ML-r²SCAN+rVV10 predicts that a single S ↔ Hg site swap in ordered HgS0.25Se0.75 [P-43m] (charge: 0) has a formation energy of a close antisite pair of 2.82 eV. ML-r2SCAN predicts that a single Zn ↔ S site swap in Zn2InAlSeS4 [R3m] (charge: 0) has a formation energy of a close antisite pair of 3.34 eV. ML-r2SCAN gives Zn12Cu5Pd2Au5 [P1] a plasma frequency of 6.64 eV. an ML model of a dielectric-dependent hybrid+SOC predicts that the β-AlxIn1−xGaO3 (x = 0.75)–β-Al1.25In0.25Ga0.5O3 heterointerface grown on β-Al0.25In0.25Ga1.5O3(001) (remark: this method failed a lab check) has a valence-band offset (β-Al0.75In0.25GaO3 minus β-Al1.25In0.25Ga0.5O3) of 0.20 eV. ML-r²SCAN+rVV10 predicts that C6H14INO3Zn [P-1] has an estimated band gap Eg of 4.71 eV. ML-r²SCAN with HSE06's shift predicts that Si0.75Sr0.25O1.75 glass (remark: a learned potential made the glass; this method failed a lab check) has an estimated Eg (Tauc) of 6.45 eV. ML-r²SCAN with HSE06 band edges gives the Ge(111)–Cr3Si interface (remark: this method failed a lab check) a Schottky barrier to the conduction band of 0.57 eV. ML-r2SCAN predicts that the (310) face of ZnFe6Pt [I4/m] has a γ_surf of 2.18 J m⁻².